Al2KSiSb (No. 14) by ML-hybrid DFT (HSE06) -> predicted band gap 0.6 eV
TaKTeO6 (No. 74) by ML-hybrid DFT (HSE06) -> predicted band gap 4.3 eV
Ta2Th2O9 (No. 20) by ML-hybrid DFT (HSE06) -> predicted band gap 5.0 eV
BaGe2As2 (No. 105) by ML-hybrid DFT (HSE06) -> predicted band gap 0.7 eV
ZnEuH4 (No. 62) by ML-hybrid DFT (HSE06) -> predicted band gap 1.9 eV
Mg4LaSi5PN12 (No. 6) by ML-hybrid DFT (HSE06) -> predicted band gap 4.6 eV
ScKP2NH9 (No. 14) by ML-GW (G0W0@r2SCAN) -> predicted band gap 5.3 eV
CuPbAsO3·2H2O (No. 14) by ML-hybrid DFT (HSE06) -> predicted band gap 3.6 eV
Sn2SrP2 (No. 166) by ML-hybrid DFT (HSE06) -> predicted band gap 0.1 eV
Al7MgLa24O48 (No. 8) by ML-hybrid DFT (HSE06) -> predicted band gap 0.9 eV
C8H10MnI4O6 (No. 14) by ML-hybrid DFT (HSE06) -> predicted band gap 3.0 eV
Ag2Ga3Ta9C4 (No. 147) by ML-hybrid DFT (HSE06) -> predicted band gap 0.0 eV
LaLuO3 (No. 9) by ML-hybrid DFT (HSE06) -> predicted band gap 5.6 eV
Bi14SeO24 (No. 1) by ML-G0W0 with spin-orbit coupling -> predicted band gap 3.7 eV
PdCuNaO4 (No. 74) by ML-hybrid DFT (HSE06) -> predicted band gap 2.2 eV
HgCaSrP2 (No. 36) by ML-hybrid DFT (HSE06) -> predicted band gap 1.2 eV
EuSnSbO6 (P312) by ML-hybrid DFT (HSE06) -> predicted band gap 3.3 eV
In5S5Br (Pmn21) by ML-hybrid DFT (HSE06) -> predicted band gap 1.8 eV
BiNiCs5Se4O16 (No. 160) by ML-hybrid DFT (HSE06) -> predicted band gap 4.8 eV
Bi2Ta2Zr2Se9S3 (No. 2) by ML-hybrid DFT (HSE06) -> predicted band gap 1.0 eV
Au2RhAg12Sr2Ba (No. 157) by ML-hybrid DFT (HSE06) -> predicted band gap 0.0 eV
CuBa3O4 (No. 38) by ML-hybrid DFT (HSE06) -> predicted band gap 3.0 eV
HfMn2Ge4O12 (No. 125) by ML-hybrid DFT (HSE06) -> predicted band gap 3.3 eV
KAgSb2Te4 (R-3m) by ML-hybrid DFT (HSE06) -> predicted band gap 0.6 eV